Machine-learning estimates, not calculations

| crystal | theory | remark | ideal work of separation (W_sep) [J/m2] |
|---|---|---|---|
| C2/m Ni3Sn4(100) on P-3m1 CaZn2P2(0001) | ML-predicted r2SCAN+rVV10 | this method failed a lab check: work of separation | 1.73 |
| tetragonal FePd(001) with a rutile IrO2(101) overlayer | ML-predicted r2SCAN+rVV10 | - | 5 |
| fcc Ni(111) with a cubic V3Ge(100) overlayer | ML-predicted r2SCAN+rVV10 | - | 4.39 |
| CaFe2O4-type SrY2O4(001) with a fcc Cu(100) overlayer | ML-predicted r2SCAN+rVV10 | this method failed a lab check: work of separation | 1.26 |